These calculated values have been blurred a little, so none is exact

approximate HSE06 gives the B_Si-C_O complex in α-quartz SiO2 (space group P3221) a binding energy (positive if they attract) (B_Si(0) + C_O(0) → B_Si–C_O(0)) of 3.9 eV. approximate r2SCAN gives interstitially diffusing Si in the 0 charge state in GaP (zinc-blende) an activation energy for migration (in all three dimensions) of 0.85 eV. approximate HSE06 gives a nearest-neighbor pair of a Ta_W substitution and P substituting for Se in 2H-WSe2 (space group P63/mmc) a binding energy of the complex formed via P_Se(0) + Ta_W(-1) + h⁺ → P_Se–Ta_W(0) of 0.15 eV. approximate HSE06 gives Al replacing a Zn atom paired with a missing Zn atom in InGaZnO4 (space group P2/m) (an ordered alloy) (remark: the host may rearrange around Al_Zn–v_Zn(+2); a lower state of Al_Zn–v_Zn(+2) may be missing) a E(+2/-1) − E_VBM of 0.89 eV. approximate HSE06 gives a complex of Ca substituting for Zr and a H atom at an interstitial site in monoclinic ZrO2 a complex binding energy with E_F at mid-gap of 0.62 eV. approximate r2SCAN predicts that mobile interstitial Au carrying total charge +3 in In2O3 (bixbyite) has a hopping barrier for long-range diffusion (in all three dimensions) of 1.44 eV. approximate HSE06 gives the V_Si-F_i complex in 4H-SiC (remark: v_Si–F_i(+1) can rearrange into a lower defect; v_Si–F_i can rearrange into a lower defect; v_Si can rearrange into a lower defect) a binding energy with the Fermi level at the valence band's top of 3.55 eV. approximate HSE06 gives substitutional Ta on the Hf site as a nearest neighbour of Y at a site normally held by Zr in Hf0.5Zr0.5O2 in hafnia's polar orthorhombic form, with Hf and Zr in alternate (001) planes (remark: some electrons of Ta_Hf–Y_Zr(-3) may be the host's own) a -1/-3 level relative to the VBM of 5.36 eV. approximate HSE06 predicts that a single F atom replacing O paired with the Si monovacancy at nearest-neighbour distance in zircon-type ZrSiO4 (remark: F_O–v_Si(+1) can rearrange into a lower defect; the host may rearrange around F_O–v_Si(+1); F_O–v_Si can rearrange into a lower defect; v_Si(0) can rearrange into a lower defect; the host may rearrange around v_Si(0); v_Si can rearrange into a lower defect) has a defect-pair binding energy for F_O(+1) + v_Si(0) → F_O–v_Si(+1) of 2.11 eV. approximate HSE06 gives the Mg_Hf-Ti_Hf pair in monoclinic HfO2 (remark: Mg_Hf–Ti_Hf(-4) may not be converged) a binding energy when E_F lies at the conduction band's bottom of -0.95 eV. approximate HSE06 predicts that Mg on Ge's site in α-quartz GeO2 (space group P3121) (remark: the host may rearrange around Mg_Ge(0); the host may rearrange around Mg_Ge(+1)) has a location of ε(+1/0) above the valence band edge of 0.4 eV. approximate HSE06 predicts that the As monovacancy as a nearest neighbour of S occupying one As site in zinc-blende GaAs (remark: the host may rearrange around S_As–v_As(0); S_As–v_As can rearrange into a lower defect) has an energy of the +2/0 transition above the valence band top of 0.42 eV. approximate r²SCAN gives vanadium migration by the interstitial mechanism in Si (space group Fd-3m) (diamond-cubic, charge 0, unpaired electrons: 1) (remark: If the spin changes on the way, to 5 unpaired electrons, the barrier in r2SCAN could be as low as 1.18 eV; In HSE06 the form with 5 unpaired electrons is 0.09 eV lower, and its own barrier is 1.00 eV; If the spin changes on the way, to 3 unpaired electrons, the barrier in r2SCAN could be as low as 1.38 eV; If the spin changes on the way, to 3 unpaired electrons, the barrier in HSE06 could be as low as 1.12 eV) a migration barrier in all three dimensions of 1.51 eV. approximate HSE06 predicts that Cd substituting for In next to a P atom occupying an In site in zinc-blende InP has a reaction energy gain for Cd_In(-1) + P_In(+1) → Cd_In–P_In(0) of 0.19 eV. approximate HSE06 gives interstitial germanium diffusion in BN (space group F-43m) (zinc-blende, charge +2) a diffusion barrier (in all three dimensions) of 4.7 eV. approximate r2SCAN gives interstitial Br, q = +1 in SiGe (space group F-43m) (ordered zinc-blende) (remark: At the highest saddle the closed shell isn't the lowest electronic state) a migration barrier (in all three dimensions) of 1.75 eV. approximate HSE06 predicts that C on the Al sublattice adjacent to one Mg atom in place of a host Al atom in alpha-Al2O3 has a binding energy (positive if they attract) (C_Al(+1) + Mg_Al(0) → C_Al–Mg_Al(+1)) of 1.52 eV. approximate HSE06 predicts that Mg_int in the +2 charge state in GaN (wurtzite) has a diffusion barrier (in all three dimensions) of 1.98 eV. approximate HSE06 predicts that the F_O-Sb_Sn complex in rutile SnO2 has a binding energy (positive if they attract) (F_O(+1) + Sb_Sn(+1) → F_O–Sb_Sn(+2)) of -0.65 eV. approximate HSE06 gives a vacancy of Al next to interstitial H in wurtzite AlN a thermodynamic -1/-2 level above the valence band of 1.49 eV. approximate HSE06 gives the V_O-V_Ti pair in rutile TiO2 (space group P42/mnm) (remark: sensitive to the host's soft mode; the host may rearrange around v_O–v_Ti(+2); a lower state of v_O–v_Ti(+2) may be missing; the host may rearrange around v_Ti(0)) a binding energy at E_F = the host's own trapped hole's level of 0 eV. approximate HSE06 gives Be on Ga's site next to Sn on Ga's site in β-Ga2O3 a fixed-charge binding energy (q = +1) of 0.46 eV. approximate r2SCAN gives vacancy-assisted Al on Ru sites (with V_Ru) in Ru (space group P63/mmc) (hcp) a migration energy (in all three dimensions) of 1.7 eV. approximate HSE06 gives an empty Ge lattice site next to S on the Ge sublattice in diamond-cubic Ge (space group Fd-3m) a binding energy (positive if they attract) (S_Ge(+2) + v_Ge(-1) → S_Ge–v_Ge(+1)) of 2.15 eV. approximate HSE06 gives a complex of B substituting for Be and substitutional B on the Be site at nearest-neighbour separation in wurtzite BeO (remark: B_Be–B_Be(-6) has rearranged away from the named sites; some electrons of B_Be–B_Be(-6) may be the host's own; B_Be–B_Be(-6) may not be converged; B_Be(-4) can rearrange into a lower defect; B_Be(-4) may not be converged) a binding energy (positive if they attract) (Fermi level at the conduction band's bottom) of -0.1 eV. approximate r2SCAN gives the -1 state of P atom at an interstitial site in bixbyite Y2O3 a migration barrier (in all three dimensions) of 1.17 eV. approximate r2SCAN gives mobile interstitial P in the -1 charge state in AlAs (space group F-43m) (zinc-blende) a hopping barrier for long-range diffusion (in all three dimensions) of 1.27 eV. approximate HSE06 predicts that an empty Sn lattice site directly beside the N_O substitutional defect in alpha-SnO (space group P4/nmm) has a binding energy for E_F pinned at mid-gap of -1.28 eV. approximate HSE06 gives Ti occupying one Si site adjacent to one C atom in place of a host Si atom in β-Si3N4 (space group P63/m) a pair binding energy at total charge -1 of 0.75 eV. approximate r2SCAN predicts that W substituting Ta and migrating via a Ta vacancy in WC-type TaN has a hopping barrier for long-range diffusion (along [0 0 1]) of 3.41 eV. approximate HSE06 predicts that the Y_Hf substitutional defect adjacent to an interstitial H atom in hafnon (HfSiO4) has a distance of the +1/0 level below the conduction band of 7.28 eV. approximate r2SCAN predicts that Pt on Cu moving with a neighbouring V_Cu in fcc Cu has an energy barrier for diffusion (excluding formation) (in all three dimensions) of 1.6 eV.